Estimates, from a fitted model

# ML-estimated Debye temperature [kelvin]; ML-estimated coefficient of thermal conductivity [W/(cm K)]
TeCF8: 180 0.0086
SrZnAsF: 323 0.0232
Hg0.3C1.7H6Zn: 246 0.0172
Mn5Si0.95P0.05B2: 598 0.107
ScSi4Ni4: 514 0.225
Ti1.08Nb0.27Ta0.63Cr4.02: 463 0.295
BaIn2Pt: 185 0.187
Mg2.99Y0.01Sb1.17Bi0.83: 198 0.0122